Machine-learning estimates, not calculations

At the ML-HSE06 level, Na replacing an In atom paired with a V_In vacancy in zinc-blende InP shows a binding energy (positive if they attract) (Na_In(-2) + v_In(0) → Na_In–v_In(-2)) of 0.65 eV.

At the ML-HSE06 level, the Cu interstitial next to interstitial H in SiGe, ordered as zinc blende (the real alloy is random) shows an energy released by the reaction Cu_i(+1) + H_i(-1) → Cu_i–H_i(0) of 0.9 eV.